These calculated values have been blurred a little, so none is exact

Compound, Symmetry, Case, Functional, Remark, Result
zinc-blende GaAs, -, Mg on the Ga site next to a missing Ga atom, approximate HSE06, Mg_Ga–v_Ga(0) can rearrange into a lower defect; the host may rearrange around Mg_Ga–v_Ga(0); Mg_Ga–v_Ga can rearrange into a lower defect; v_Ga can rearrange into a lower defect, Fermi-level-dependent binding energy at the valence band's top 0.81 eV
monoclinic ZrO2, P21/c, Ca at a site normally held by Zr immediately neighbouring Ca occupying one Zr site, approximate HSE06, the host may rearrange around Ca_Zr–Ca_Zr(+1); a lower state of Ca_Zr–Ca_Zr(+1) may be missing; the host may rearrange around Ca_Zr(0), complex binding energy for total charge +1 0.49 eV
litharge-type SnO, -, H_i interstitial beside K in place of one Sn atom, approximate HSE06, -, neutral-state association energy 1.35 eV
cubic Sc2O3, Ia-3, Al occupying one Sc site as a nearest neighbour of a single Mg atom replacing Sc, approximate HSE06, -, fixed-charge binding energy (q = 0) 0.18 eV
hafnon (HfSiO4), -, Al_Si-B_Si pair, approximate HSE06, Al_Si–B_Si can rearrange into a lower defect, binding energy of the pair in charge state 0 0.72 eV
monoclinic HfO2, P21/c, one C atom in place of a host O atom with substitutional W on the Hf site as its nearest neighbour, approximate HSE06, C_O–W_Hf can rearrange into a lower defect, "energy lowering upon pairing, C_O(-2) + W_Hf(0) → C_O–W_Hf(-2) 0.52 eV"
monoclinic Ga2O3, -, C substituting for O paired with a S atom occupying an O site, approximate HSE06, -, binding energy (positive if they attract) (between neutral defects) 1.72 eV
4H-SiC, -, O_i defect and an interstitial N atom on neighbouring sites, approximate HSE06, N_i–O_i can rearrange into a lower defect; N_i can rearrange into a lower defect, reaction energy gain for N_i(-1) + O_i(0) → N_i–O_i(-1) 1.71 eV
A-La2O3, -, nearest-neighbour pair of Sr substituting for La and the V_La defect, approximate HSE06, Sr_La–v_La(+1) can rearrange into a lower defect; the host may rearrange around Sr_La–v_La(+1); a lower state of Sr_La–v_La(+1) may be missing; the host may rearrange around Sr_La(+1); the host may rearrange around v_La(0), binding energy (positive if they attract) (Sr_La(+1) + v_La(0) → Sr_La–v_La(+1)) 1.77 eV
β-Si3N4, P63/m, first-neighbour pair formed by the V_N defect and a single Ge atom replacing Si, approximate HSE06, -, fixed-charge binding energy (q = -2) 1.69 eV
wurtzite GaN, P63mc, P at a site normally held by N paired with the Mg-on-Ga substitution at nearest-neighbour distance, approximate HSE06, Mg_Ga–P_N can rearrange into a lower defect, "complex binding energy, Mg_Ga(-1) + P_N(0) → Mg_Ga–P_N(-1) -0.13 eV"
alpha-quartz SiO2, -, N at an O site paired with a P_Si substitution, approximate HSE06, -, neutral-state association energy 5.38 eV
InGaZnO4, P2/m, "O vacancy paired with the O vacancy, an ordered alloy", approximate HSE06, v_O–v_O(+4) may not be converged, equilibrium binding energy at the valence band's top -0.94 eV
alpha-Al2O3, R-3c, substitutional Ge on the Al site with a single La atom replacing Al as its nearest neighbour, approximate HSE06, some electrons of Ge_Al–La_Al(-3) may be the host's own; some electrons of Ge_Al(-3) may be the host's own, pair binding energy at total charge -3 0.88 eV
hexagonal BN, -, beryllium in place of one boron atom next to beryllium in place of one boron atom, approximate HSE06, -, binding energy (positive if they attract) (Fermi level at mid-gap) -0.98 eV
2H-WSe2, -, Nb on W's site next to O on Se's site, approximate HSE06, -, binding energy (Fermi level at the conduction band's bottom) -0.02 eV
diamond cubic Si, Fd-3m, Se on the Si site paired with Se replacing a Si atom, approximate HSE06, -, binding energy (positive if they attract) (between neutral defects) 1.45 eV
wurtzite ZnO, -, N on O's site next to N on O's site, approximate HSE06, -, energy gain upon N_O(+1) + N_O(+1) → N_O–N_O(+2) 3.81 eV
anatase TiO2, I41/amd, vacant Ti site beside a missing O atom, approximate HSE06, the host may rearrange around v_O–v_Ti(+1); the host may rearrange around v_Ti(-1), binding energy (positive if they attract) (v_O(+2) + v_Ti(-1) → v_O–v_Ti(+1)) 1.54 eV
diamond-cubic Ge, Fd-3m, Li interstitial beside In at a Ge site, approximate HSE06, -, fixed-charge binding energy (q = 0) 0.65 eV
CuAu-I ordered InGaAs2, P-4m2, "Sn_In-H_i complex, an ordered alloy", approximate HSE06, -, "complex binding energy, Sn_In(+1) + H_i(+1) + 2 e⁻ → Sn_In–H_i(0) 0.07 eV"
zinc-blende ZnTe, -, Cl on Te's site next to a vacancy of Te, approximate HSE06, v_Te can rearrange into a lower defect, binding energy (positive if they attract) (Fermi level at the valence band's top) -0.46 eV
HfZrO4, Pc, "La_Hf-Ta_Hf pair, an ordered alloy", approximate HSE06, -, neutral complex dissociation energy 4.35 eV
wurtzite BeO, -, single Be vacancy and the H interstitial on neighbouring sites, approximate HSE06, -, fixed-charge binding energy (q = -3) -0.98 eV
MgO, Fm-3m, B atom occupying a Mg site paired with a Ti atom occupying a Mg site, approximate HSE06, B_Mg–Ti_Mg(-2) has rearranged away from the named sites; the host may rearrange around B_Mg–Ti_Mg(-2); some electrons of B_Mg–Ti_Mg(-2) may be the host's own; B_Mg–Ti_Mg can rearrange into a lower defect; some electrons of B_Mg(-2) may be the host's own, pair binding energy at total charge -2 1.1 eV
zinc-blende GaP, -, missing gallium atom beside substitutional zinc on the gallium sublattice, approximate HSE06, the host may rearrange around Zn_Ga–v_Ga(-2); Zn_Ga–v_Ga can rearrange into a lower defect; v_Ga can rearrange into a lower defect, pair binding energy at total charge -2 -0.25 eV
alpha-quartz GeO2, -, substitutional Hf on the Ge sublattice paired with a H_i interstitial, approximate HSE06, -, "energy lowering upon pairing, Hf_Ge(0) + H_i(+1) → Hf_Ge–H_i(+1) -0.05 eV"
diamond (C), -, phosphorus replacing a carbon atom paired with tin at a carbon site, approximate HSE06, -, binding energy with the Fermi level at the valence band's top -2.74 eV
bulk 2H-WS2, -, H_i defect with the Cl-on-S substitution as its nearest neighbour, approximate HSE06, -, neutral complex dissociation energy 1.44 eV
wurtzite AlN, -, S at a site normally held by N in the first coordination shell of the S-on-N substitution, approximate HSE06, -, "energy lowering upon pairing, S_N(+1) + S_N(+1) → S_N–S_N(+2) -0.84 eV"